Al2TiO5 (#63), substitutional Cr impurity at the Ti site by ML-r²SCAN with HSE06 band edges (remark: further charges may be stable) => charge-state transition level (-/0) referenced to the VBM 2.62 eV
LaSiON glass (35.4 at.% La, 4.8 at.% Si, 53.8 at.% O and 6 at.% N) by ML-r²SCAN+rVV10 (remark: a learned potential made the glass) => mass per unit volume 5.97 g/cm^3
BaPtIn2 (#63) by ML-GGA-PBEsol => elastic shear modulus 25.3 GPa
Cs4NaSnWO3F9 (#6) by ML-HSE => ion-clamped dielectric constant 2.31
Bi3Ga5O12 (#230), Bi antisite on the Ga site, in the growth limit that most favours this defect by ML-r²SCAN with HSE06 band edges (remark: further charges may be stable) => ΔH_f (E_F = E_VBM + E_g/2) 1.26 eV
Ho2Co3Si5 (#72) by ML-r²SCAN => plasma energy ħω_p 2.76 eV
AgBS2 (#148) by ML-HSE => estimated band gap E_g 2.89 eV
RbScCu2B2S6(0001) surface (#166) by ML-r²SCAN => ionisation energy 3.24 eV
a-SiO2/a-HfO2 interface with TlO_x interlayer by ML-r²SCAN (remark: a learned potential made the glass; this method failed a lab check; the HfO2 is largely crystalline) => change in threshold voltage -1.157 V
Cu3VTe3S (#160) by ML-r²SCAN and r²SCAN+rVV10 => ε(0) 10.1
Ca2GaSbCO8 (P-3m1) by ML-r²SCAN (remark: without LO-TO splitting) => maximum zone-center phonon frequency (no LO-TO splitting) 1315 cm^-1
F4H12AgGaMg5 (#9), Ag vacancy migration, ion charge: 1, path: the easiest by ML-HSE06 on a learned potential's paths => migration barrier E_m 1.18 eV
NiNbAs2(10-14) surface (#166) by an ML model of the study of adsorption in HSE06+D4 (starting from r²SCAN's structures) => E_ads(S) from HSE06+D4 -0.75 eV
GeSiAs2 (#6) by ML-r²SCAN => ion-clamped dielectric constant 7.92
amorphous SiO2/HfO2 with an oxide layer of 75% Pr and 25% V by ML-r²SCAN (remark: a learned potential made the glass; this method failed a lab check; the HfO2 is largely crystalline) => change in threshold voltage -0.464 V
Ba2Cu3O4Cl2(103) surface (#139), from the bulk band edges by ML-r²SCAN => ionisation energy 4.19 eV
Sn3N4 (#176), N antisite on the Sn site by ML-r²SCAN with HSE06 band edges (remark: further charges may be stable) => charge-state transition level (-/0) referenced to the VBM 1.49 eV
Cu3AlS4(211) surface (#121) by ML-r²SCAN+rVV10 => surface energy σ 0.80 J/m²
Ta6ReZn(210) surface (#200) by ML-r²SCAN => E_vac − E_F 4.23 eV
In0.0625Al0.9375P/Si0.21875Ge0.78125 heterojunction, (110) orientation, at the in-plane lattice constant of Si by ML-HSE06 + SOC (remark: this method failed a lab check) => valence band lineup (In0.0625Al0.9375P measured from Si0.21875Ge0.78125) -1.58 eV
NbMoInB2 (#59) by ML-r²SCAN+rVV10 => formation energy from the elements -0.52 eV per atom
Li2HfN2(110) surface (#136) by ML-r²SCAN+rVV10 => surface energy σ 1.32 J/m²
Si–Te–Se glass (6 at.% Si, 38 at.% Te and 56 at.% Se) by ML-r²SCAN with HSE06's shift (remark: a learned potential made the glass; this method failed a lab check) => estimated Tauc optical gap 0.85 eV
crystalline NbTaC2 electrode on amorphous ZrO2, interfacial oxygen 7 nm⁻² by ML-r²SCAN (remark: a learned potential made the glass) => unrelaxed work of adhesion 2.86 J/m²